tetragonal N2 Si3 Th4 [P4₂/mmc, No. 131] / ML-r2SCAN+rVV10 / shear modulus μ: 55 GPa
rhombohedral MgCN₂ (magnesium cyanamide) [R3̄m, No. 166], (011̄2) slab / ML-DFT (r2SCAN) / ionization energy: 5.58 eV
amorphous Bi56Si44 oxynitride with 20% N / ML-r2SCAN+rVV10 (remark: a learned potential made the glass) / E_form: -1.84 eV per atom
monoclinic In10 S7 Se7 Sn1(010) [Pm, No. 6] / ML-r2SCAN+rVV10 / surface energy per unit area: 0.50 J/m^2
monoclinic Br7 In4 O3 Re1 [C2, No. 5] / ML-r2SCAN+rVV10 and HSE06 / electronic contribution to the dielectric constant: 5.11
OsS2 [Pa-3], (100) surface, from the bulk band edges / ML-DFT (r2SCAN) / ionization energy: 5.36 eV
hexagonal N5 Sc3 Zn3 [P6₃/mmc, No. 194] / ML-DFT (r2SCAN) / electron band mass: 0.65 m₀
Sr7Ga4AuS21 [R32] / ML-HSE06 with spin-orbit coupling / estimated bandgap energy: 0.90 eV
cubic Pd (palladium) [Fm3̄m, No. 225], Nb at infinite dilution / ML-DFT (r2SCAN) / solution energy relative to the elemental solute: -2.61 eV
cubic SrF₂(110)/tetragonal SnO₂(100) interface, fit 2 / ML-r2SCAN+rVV10 with HSE06 band edges / VBO (SrF₂ relative to SnO₂): -1.65 eV
orthorhombic Al4 O7 Sn1 [Pmn2₁, No. 31], Si dopant on an Al site / ML-hybrid DFT (HSE06) (remark: further charges may be stable) / (+1/0) thermodynamic transition level above the valence band edge: 3.93 eV
amorphous 63.9HfO₂–25.9Al₂O₃–10.2P₂O₅ (mol%) / ML-DFT (r2SCAN) (remark: a learned potential made the glass) / static dielectric constant ε_0: 11.8
amorphous SiO2/HfO2 with an oxide layer of 75% V and 25% Te / ML-DFT (r2SCAN) (remark: a learned potential made the glass; this method failed a lab check; the HfO2 is largely crystalline) / threshold voltage shift: -0.474 V
rhombohedral La5 Ni9 [R3̄m, No. 166] / ML-DFT (r2SCAN) (remark: without LO-TO splitting) / highest-frequency Γ mode without LO–TO splitting: 229 cm^-1
tetragonal BaNb₄O₆(001)/cubic MgAu(110) interface, fit 4 / ML-r2SCAN+rVV10 (remark: this method failed a lab check) / interfacial work of separation: 1.13 J/m^2
a-Ga₁₉S₈₁ / an ML model of a learned potential / ρ_mass: 2.47 g/cm³
monoclinic Ag2 Cd1 S2 Se2 Si1 [P2₁/c, No. 14] / ML-DFT (r2SCAN) / isotopically pure average lattice thermal conductivity at 300 K (r2SCAN, BTE): 0.37 W m-1 K-1
rhombohedral KYS₂(101̄4)/hexagonal MoTe₂(0001) interface, fit 2 / ML-r2SCAN+rVV10 (remark: this method failed a lab check) / interfacial work of separation: 0.33 J/m^2
monoclinic I2 S5 [C2/c, No. 15] / ML-hybrid DFT (HSE06) / estimated bandgap energy: 2.18 eV
stack with Po oxide between amorphous SiO₂ and amorphous HfO₂ / ML-DFT (r2SCAN) (remark: a learned potential made the glass; this method failed a lab check; the HfO2 is largely crystalline) / threshold voltage shift: -0.844 V
Li4La4Pt2Ni2In3Al [Cmm2], (100) surface / ML-DFT (r2SCAN) / surface energy per unit area: 0.98 J/m^2
monoclinic Au2 In3 Se1(111) [C2/m, No. 12] / ML-DFT (r2SCAN) / surface energy per unit area: 0.50 J/m^2
tetragonal Ag2 Nb1 Pd5 [I4/mmm, No. 139] / ML-DFT (r2SCAN) / Drude plasma frequency: 3.20 eV
a-Bi₃₄As₂₁Te₁₈Se₂₇ / ML-r2SCAN with HSE06's shift (remark: a learned potential made the glass; this method failed a lab check) / estimated optical band gap (Tauc): 0.96 eV